Within ML-DFT-r2SCAN, Cu3GeO5 (P-1) (remark: without LO-TO splitting) is found to have a highest optical phonon frequency at Γ of 750 cm⁻¹.

Na2TeO4 (P4122) was studied in ML-DFT-r2SCAN (remark: without LO-TO splitting), where its highest optical phonon frequency at Γ equals 764 cm⁻¹.

V_H in HS2IO8 (P21/c) was studied in ML-r2SCAN with HSE06 band edges (remark: further charges may be stable), where its (0/−1) thermodynamic transition level above the valence band edge equals 1.4 eV.

Pd5Ba2Si4 (Pm) was studied in ML-DFT-r2SCAN, where its E_form equals -0.7 eV per atom.

IrCoV2Ge2 (Pm) was studied in ML-DFT-r2SCAN, where its conduction-band effective mass equals 0.5 mₑ.

Within ML-DFT-r2SCAN, NbCu3La2P4 (P-4m2) is found to have a plasma frequency ω_p of 3.2 eV.

ordered Ba0.25Sr0.75 (R-3m) was studied in ML-DFT-r2SCAN, where its predicted band-gap energy equals 0.0 eV.

BeBaO3 (P-1) was studied in ML-r2SCAN+U (remark: without LO-TO splitting), where its highest optical phonon frequency at Γ equals 1116 cm⁻¹.

Within ML-DFT-r2SCAN, glassy Y0.8Ge0.11La0.09O1.555 (remark: a learned potential made the glass) is found to have a low-frequency dielectric constant of 18.

Within an ML model of a dielectric-dependent hybrid + SOC, the YScO3/BiLuO3 interface (substrate: NdScO3(001)) (remark: this method failed a lab check) is found to have a conduction band offset E_c(BiLuO3) − E_c(YScO3) of -1.9 eV.

IrCaRbBr6 (P-31c) was studied in ML-r2SCAN+U, where its predicted band-gap energy equals 2.5 eV.

amorphous Bi69Si31 oxide was studied in ML-r2SCAN+rVV10 (remark: a learned potential made the glass), where its Young's modulus E equals 52 GPa.